Formula & Functional & Interface energy E_int [J/m2] \\
\hline
PtIn2 contact to InAlAs2(110) & ML-r²SCAN & 0.86 \\